Estimated by a model fitted to DFT

{"formula": "HfSiO4", "sg": "I41/amd", "case": "interstitial platinum diffusion, zircon-type, charge +1", "xc": "surrogate r2SCAN", "long-range migration barrier [eV]": 0.71}
{"formula": "4H-SiC", "case": "O_C substitutional defect immediately neighbouring Sb on the Si sublattice", "xc": "ML-predicted HSE06", "Fermi-level-dependent binding energy at mid-gap [eV]": 0.42}
{"formula": "monoclinic Ga2O3", "case": "1NN complex of substitutional Mo on the Ga site with a single Hf atom replacing Ga", "xc": "ML-estimated HSE06", "binding energy (positive if they attract) (between neutral defects) [eV]": 0.07}
{"formula": "α-Al2O3", "sg": "R-3c", "case": "interstitial H beside substitutional Nb on the Al sublattice", "xc": "estimated HSE06", "remark": "shallow levels aren't counted", "+2/+1 thermodynamic level below the CBM [eV]": 4.49}
{"formula": "wurtzite ZnO", "case": "C_Zn-Mn_i complex", "xc": "estimated HSE06", "remark": "shallow levels aren't counted", "+3/+2 thermodynamic level (from VBM) [eV]": 1.16}
{"formula": "zinc-blende ZnSe", "case": "interstitial H atom paired with C at a site normally held by Zn at nearest-neighbour distance", "xc": "ML-HSE06", "binding energy (positive if they attract) (between neutral defects) [eV]": 2.32}
{"formula": "ZnTe", "sg": "F-43m", "case": "I migration by the interstitial mechanism, zinc-blende, charge -1", "xc": "ML-predicted HSE06", "long-range migration barrier [eV]": 1.09}
{"formula": "diamond (C)", "case": "complex of an Ag atom occupying a C site and Al in place of one C atom", "xc": "estimated HSE06", "remark": "shallow levels aren't counted", "transition level above valence band (0/-1) [eV]": 2.13}
{"formula": "hexagonal La2O3", "case": "In on La's site next to Si on O's site", "xc": "ML-estimated HSE06", "remark": "shallow levels aren't counted", "thermodynamic charge transition level (-2/-4) from the valence band [eV]": 5.13}
{"formula": "CdTe", "sg": "F-43m", "case": "vacancy-mediated I diffusion, zinc-blende, on Te's site, paired with a vacancy of Te, charge +1", "xc": "ML-HSE06", "long-range migration barrier [eV]": 1.71}
{"formula": "bixbyite Y2O3", "case": "complex of Mo replacing an Y atom and a Na interstitial", "xc": "ML-HSE06", "binding energy (positive if they attract) (Fermi level at the conduction band's bottom) [eV]": 0.92}
{"formula": "Si", "sg": "Fd-3m", "case": "W_Si bound to a nearest-neighbour Si vacancy in charge state +1, diamond-cubic", "xc": "surrogate r2SCAN", "activation energy for migration [eV]": 1.98}